According to ML-HSE06 on a learned potential's paths, Sr vacancy migration in trigonal Sr<sub>5</sub>Ta<sub>4</sub>O<sub>15</sub> (P-3m1) (ion charge: 2, path: the easiest) has a migration barrier of 0.7 eV.

According to ML-hybrid DFT (HSE06), interstitial Ta in Ta3O6N (Cc) (remark: further charges may be stable) has a transition level above valence band (+1/0) of 3.3 eV.

At the ML-r2SCAN with HSE06's shift level, amorphous Si<sub>0.95</sub>Mg<sub>0.05</sub>O<sub>0.995</sub>N<sub>0.636</sub> (remark: a learned potential made the glass; this method failed a lab check) shows an estimated Tauc gap of 5.3 eV.

According to ML-r2SCAN+U+rVV10, monoclinic Na<sub>3</sub>LiMn<sub>2</sub>Br<sub>8</sub>Cl<sub>4</sub> (P2<sub>1</sub>) has a hole mass of 2.6 m_e.